Surrogate-model predictions

As on N's site next to Hf on Ga's site in wurtzite GaN (P63mc) was studied in ML-predicted HSE06 (remark: shallow levels aren't counted), where its ε(+2/+1) measured down from the conduction band edge equals 3.16 eV.